# ML estimates (not calculations)

Zr3MoN6 in Cmc21 | ML-r²SCAN | reflectance in the transparent region below the gap 0.245
Na14Ti12I4O29 in C2/m | ML-r²SCAN | reflectance in the transparent region below the gap 0.121
BaAgNiF6 in C2 | ML-r²SCAN+U and HSE06 | reflectance in the transparent region below the gap 0.0483
Sr3SbN in P63/mmc | ML-HSE | reflectance in the transparent region below the gap 0.225
In3SiGeBi3S10 in #11 | ML-r²SCAN and r²SCAN+rVV10 | reflectance in the transparent region below the gap 0.251
BaMo(AsO4)2 in #148 | ML-r²SCAN+U and HSE06 | reflectance in the transparent region below the gap 0.090
Ca2Mg2LiP3 in P63/mmc | ML-HSE | reflectance in the transparent region below the gap 0.201
ZnGaMgTeSe3 in P1 | ML-r²SCAN and r²SCAN+rVV10 | reflectance in the transparent region below the gap 0.206
Be2Sn2Sb3P in C2 | ML-r²SCAN | reflectance in the transparent region below the gap 0.331
Ba3Y2Cu2PtO10 in #12 | ML-HSE | reflectance in the transparent region below the gap 0.122
La2ThS5 in #62 | ML-HSE | reflectance in the transparent region below the gap 0.196
Ta3WO7 in #11 | ML-r²SCAN+U and HSE06 | reflectance in the transparent region below the gap 0.222
ZnTiSiO5 in #9 | ML-HSE | reflectance in the transparent region below the gap 0.099
Ca2Zn7F18 in #2 | ML-r²SCAN | reflectance in the transparent region below the gap 0.0422
Ca2V2ZnMoO9 in #9 | ML-HSE | reflectance in the transparent region below the gap 0.148
Cs3MoCS6 in #198 | ML-HSE | reflectance in the transparent region below the gap 0.105
Nb2Ru3Si2 in #160 | ML-HSE | reflectance in the transparent region below the gap 0.420
Cu2ZrTeO8 in #65 | ML-HSE | reflectance in the transparent region below the gap 0.206
HgGePO in P2 | ML-HSE | reflectance in the transparent region below the gap 0.219
Sc3InS6 in #15 | ML-r²SCAN and r²SCAN+rVV10 | reflectance in the transparent region below the gap 0.217
RbSnCl3 in Pm-3m | ML-HSE | reflectance in the transparent region below the gap 0.118
NaCuHf2F11 in #2 | ML-HSE | reflectance in the transparent region below the gap 0.0350
LiInMo2O8 in #15 | ML-HSE | reflectance in the transparent region below the gap 0.126
Mg6In3SnTe2P7 in #15 | ML-HSE | reflectance in the transparent region below the gap 0.215